Approximate values from a learned model for materials that may not exist.

[ML-r²SCAN with HSE06 band edges] BaCa₂Se₃ (P3̄m1), Ba vacancy, in the growth limit that most favours this defect (remark: further charges may be stable): midgap formation energy = 0.4 eV
[ML-r²SCAN with HSE06 band edges] LaSiP₃ (P2₁/c), Sn at the P position, in the growth limit that most favours this defect (remark: further charges may be stable): midgap formation energy = 1.3 eV
[ML-r²SCAN+rVV10 with HSE06 band edges] AgIn₂AsSe₂ (I4̄m2), In vacancy, in the growth limit that most favours this defect (remark: further charges may be stable): midgap formation energy = 2.7 eV
[ML-r²SCAN with HSE06 band edges] ScAlN₂ (Pmc2₁), Si at the Al position, in the growth limit that most favours this defect (remark: further charges may be stable): midgap formation energy = -0.7 eV
[ML-r²SCAN with HSE06 band edges] SrSi4O9 (P-6c2), interstitial H, in the growth that favours it most (remark: further charges may be stable): midgap formation energy = 1.6 eV
[ML-r²SCAN with HSE06 band edges] Mg₅SeS₄ (I4/mmm), Cr at the Mg position, in the growth limit that most favours this defect (remark: further charges may be stable): midgap formation energy = 0.4 eV
[ML-r²SCAN with HSE06 band edges] MgIn₇Te₃Au₇Se₁₂ (C2), Se vacancy, in the growth limit that most favours this defect (remark: further charges may be stable): midgap formation energy = 1.5 eV
[an ML model of the study of a defect (r²SCAN, against HSE06's band edges)] PdF2-type MgF₂, S at the F position (remark: further charges may be stable): defect formation energy E_f (E_F at midgap, most favorable chemical potentials) = 3.9 eV
[ML-r²SCAN+rVV10 with HSE06 band edges] Ba₂AgSb (Fm3̄m), Ru at the Sb position, in the growth limit that most favours this defect (remark: further charges may be stable): midgap formation energy = 2.6 eV
[ML-r²SCAN with HSE06 band edges] LiSbF₆ (R3̄), Se at the Sb position, in the growth limit that most favours this defect (remark: further charges may be stable): midgap formation energy = 0.4 eV
[ML-r²SCAN with HSE06 band edges] Ca₂Al₂Hf₂O₉ (Pbcn), Y at the Ca position, in the growth limit that most favours this defect (remark: further charges may be stable): midgap formation energy = -1.0 eV
[ML-r²SCAN with HSE06 band edges] CaZrO₃ (Pm3̄m), native O interstitial, in the growth limit that most favours this defect (remark: further charges may be stable): midgap formation energy = 0.5 eV
[ML-r²SCAN with HSE06 band edges] BaZr₄(AsO₄)₆ (R3̄), O vacancy, in the growth limit that most favours this defect (remark: further charges may be stable): midgap formation energy = 1.3 eV
[ML-r²SCAN with HSE06 band edges] Ag4HgGe2S7 (Cc), As on Ge's site, in the growth that favours it most (remark: further charges may be stable): midgap formation energy = 0.6 eV
[ML-r²SCAN+rVV10 with HSE06 band edges] RbLiHgSe₂ (I4̄m2), O at the Se position, in the growth limit that most favours this defect (remark: further charges may be stable): midgap formation energy = 1.5 eV
[ML-r²SCAN with HSE06 band edges] K4FeTe3 (Pnma), Cl on Te's site, in the growth that favours it most (remark: further charges may be stable): midgap formation energy = 1.3 eV
[ML-r²SCAN with HSE06 band edges] FeCr₂N₃ (C2/m), N vacancy, in the growth limit that most favours this defect (remark: further charges may be stable): midgap formation energy = 1.2 eV
[ML-r²SCAN with HSE06 band edges] Ra₅Ta₄O₁₅ (P3̄m1), Ra antisite on the Ta site, in the growth limit that most favours this defect (remark: further charges may be stable): midgap formation energy = 3.3 eV
[ML-r²SCAN with HSE06 band edges] Zn₂OS (I4̄2d), Na at the Zn position, in the growth limit that most favours this defect (remark: further charges may be stable): midgap formation energy = 1.3 eV
[ML-r²SCAN+rVV10 with HSE06 band edges] Na₂MgSe₂ (Ibam), native Se interstitial, in the growth limit that most favours this defect (remark: further charges may be stable): midgap formation energy = 1.1 eV
[an ML model of the study of a defect (r²SCAN+rVV10, against HSE06's band edges)] Ag₂CdSnTe₃S (Cm), interstitial H atom (remark: further charges may be stable): defect formation energy E_f (E_F at midgap, most favorable chemical potentials) = 1.3 eV
[ML-r²SCAN with HSE06 band edges] CsSr₄(BO₃)₃ (Ama2), Ba at the Cs position, in the growth limit that most favours this defect (remark: further charges may be stable): midgap formation energy = -0.4 eV
[ML-r²SCAN with HSE06 band edges] Zn5Al2S8 (C2), O on S's site, in the growth that favours it most (remark: further charges may be stable): midgap formation energy = 1.3 eV
[ML-r²SCAN+rVV10 with HSE06 band edges] Bi2Te3 (Pnma), Pb on Bi's site, in the growth that favours it most (remark: further charges may be stable): midgap formation energy = 0.2 eV
[ML-r²SCAN+rVV10 with HSE06 band edges] Bi₂Se₃ (R3̄m), interstitial H atom, in the growth limit that most favours this defect (remark: further charges may be stable): midgap formation energy = 1.1 eV
[ML-r²SCAN with HSE06 band edges] Al₃Zn₉Cr₃Se₂S₁₆ (P4₁22), F at the S position, in the growth limit that most favours this defect (remark: further charges may be stable): midgap formation energy = 1.4 eV
[ML-r²SCAN+rVV10 with HSE06 band edges] BiInS₃ (P2₁/m), N at the S position, in the growth limit that most favours this defect (remark: further charges may be stable): midgap formation energy = 2.6 eV
[ML-r²SCAN with HSE06 band edges] SiC (P6₃mc), Mg at the Si position, in the growth limit that most favours this defect (remark: further charges may be stable): midgap formation energy = 3.2 eV
[ML-r²SCAN+rVV10 with HSE06 band edges] KCu₂NbSe₄ (Ama2), Mg at the Cu position, in the growth limit that most favours this defect (remark: further charges may be stable): midgap formation energy = 1.5 eV
[an ML model of the study of a defect (r²SCAN+rVV10, against HSE06's band edges)] GaS (P6₃/mmc), interstitial Co atom (remark: further charges may be stable): defect formation energy E_f (E_F at midgap, most favorable chemical potentials) = 1.6 eV
[ML-r²SCAN with HSE06 band edges] Ba₂SrWO₆ (C2/m), interstitial H atom, in the growth limit that most favours this defect (remark: further charges may be stable): midgap formation energy = 0.1 eV
[ML-r²SCAN with HSE06 band edges] Mg₄CdS₅ (I4̄m2), interstitial In atom, in the growth limit that most favours this defect (remark: further charges may be stable): midgap formation energy = 2.5 eV